Surrogate-model predictions

When GaN(111)B (F-43m) on a ZrSe2(0001) (P-3m1) substrate is calculated with ML-r2SCAN+rVV10, the work of separation is 0.55 J/m².
When Ti5Se4(100) (I4/m) on a TiAl3(001) (I4/mmm) substrate is calculated with ML-r2SCAN+rVV10, the work of separation is 1.4 J/m².
When Nb3Au(100) (Pm-3n) on a Ta(110) (Im-3m) substrate is calculated with ML-r2SCAN+rVV10, the work of separation is 4.67 J/m².
We ran ML-r2SCAN+rVV10 on Sc5Ge3(10-10) (P63/mcm) on a TaMoN(001) (P4/nmm) substrate and found that its work of separation is 2.15 J/m².
We ran ML-r2SCAN+rVV10 on P-3m1 Ta2C(0001) on Pa-3 RuTe2(100) (remark: this method failed a lab check: work of separation) and found that its work of separation is 2.67 J/m².
We ran ML-r2SCAN+rVV10 on YPd3(111) (Pm-3m) on a NiS(11-20) (R3m) substrate and found that its work of separation is 2.18 J/m².
We ran ML-r2SCAN+rVV10 on NbRu(111) (P4/mmm) on a MgSe(100) (Fm-3m) substrate (remark: this method failed a lab check: work of separation) and found that its work of separation is 1.9 J/m².
We ran ML-r2SCAN+rVV10 on Nb4AlC3(0001) (P63/mmc) on a KDyS2(0001) (R-3m) substrate (remark: this method failed a lab check: work of separation) and found that its work of separation is 0.4 J/m².
We ran ML-r2SCAN+rVV10 on V2GaC(0001) (P63/mmc) on a SrZnO2(001) (Pnma) substrate (remark: this method failed a lab check: work of separation) and found that its work of separation is 3.59 J/m².
We ran ML-r2SCAN+rVV10 on YSb(100) (Fm-3m) on a ZnSe2(110) (Pa-3) substrate (remark: this method failed a lab check: work of separation) and found that its work of separation is 0.94 J/m².
When CuZn(110) on In2O3(110) (bixbyite type) is calculated with ML-r2SCAN+rVV10 (remark: this method failed a lab check: a work of adhesion's change between two substrates), the work of separation is 1.57 J/m².
When Ni(111) (Fm-3m) on a NbIr3(111) (Pm-3m) substrate is calculated with ML-r2SCAN+rVV10, the work of separation is 4.83 J/m².
When Rh(111) on GeO2(101) (rutile type) is calculated with ML-r2SCAN+rVV10 (remark: this method failed a lab check: a work of adhesion's change between two substrates), the work of separation is 1.68 J/m².
When Ce(111) on wurtzite-type AlN(10−10) is calculated with ML-r2SCAN+rVV10 (remark: this method failed its lab check), the work of separation is 2.37 J/m².
We ran ML-r2SCAN+rVV10 on YMg(100) (Pm-3m) on a ZrRu(100) (Pm-3m) substrate and found that its work of separation is 4.23 J/m².
When YbPd(111) (Pm-3m) on a MoS2(0001) (R3m) substrate is calculated with ML-r2SCAN+rVV10 (remark: this method failed a lab check: work of separation), the work of separation is 1.26 J/m².
We ran ML-r2SCAN+rVV10 on F-43m ZnS(110) on Ibam SiS2(110) and found that its work of separation is 0.17 J/m².
When HfH2(101) (I4/mmm) on a HfSi2(001) (Cmcm) substrate is calculated with ML-r2SCAN+rVV10, the work of separation is 2.41 J/m².
We ran ML-r2SCAN+rVV10 on Nb5Te4(100) (I4/m) on a NiMnSb(110) (F-43m) substrate and found that its work of separation is 1.02 J/m².
When Nb3Te(111) (Pm-3n) on a Sr3GaN3(0001) (P63/m) substrate is calculated with ML-r2SCAN+rVV10 (remark: this method failed a lab check: work of separation), the work of separation is 3.56 J/m².
We ran ML-r2SCAN+rVV10 on InF3(10-14) (R-3c) on an InBO3(10-14) (R-3c) substrate and found that its work of separation is 2.17 J/m².
We ran ML-r2SCAN+rVV10 on Fm-3m Cu(110) on Fm-3m Pd(110) and found that its work of separation is 3.6 J/m².
When TiW(110) (Fd-3m) [bcc (110)] on a LaMg2(100) (Fd-3m) substrate is calculated with ML-r2SCAN+rVV10, the work of separation is 2.45 J/m².
We ran ML-r2SCAN+rVV10 on Sb(0001) on LaAlO3(10−14) (rhombohedral perovskite structure) (remark: this method failed a lab check: a work of adhesion's change between two substrates) and found that its work of separation is 0.4 J/m².
When P63/mmc CrSb(10-10) on P4/mbm V3B2(100) is calculated with ML-r2SCAN+rVV10, the work of separation is 3.71 J/m².
When SrRuO3(010) (Pnma) on a Bi2Al4O9(001) (Pbam) substrate is calculated with ML-r2SCAN+rVV10 (remark: this method failed a lab check: work of separation), the work of separation is 1.22 J/m².
When YZn(111) (Pm-3m) on a SiO2(101) (P41212) substrate is calculated with ML-r2SCAN+rVV10 (remark: this method failed a lab check: work of separation), the work of separation is 3.03 J/m².
We ran ML-r2SCAN+rVV10 on P63/mmc Ti(10-10) on I4/mmm Sr3Ti2O7(001) (remark: this method failed a lab check: work of separation) and found that its work of separation is 2.21 J/m².
We ran ML-r2SCAN+rVV10 on Ta(110) on bixbyite-type Y2O3(110) (remark: this method failed a lab check: a work of adhesion's change between two substrates) and found that its work of separation is 1.82 J/m².
When PtS(001) (P42/mmc) on a MnF2(100) (P42/mnm) substrate is calculated with ML-r2SCAN+rVV10, the work of separation is 0.46 J/m².
When Ru(0001) on CoSi(110) (FeSi structure) is calculated with ML-r2SCAN+rVV10 (remark: this method has passed no lab check, and failed one on pairs that react), the work of separation is 4.09 J/m².
When CuAl2(101) (I4/mcm) on a Pd3Te2(010) (Cmcm) substrate is calculated with ML-r2SCAN+rVV10, the work of separation is 2.5 J/m².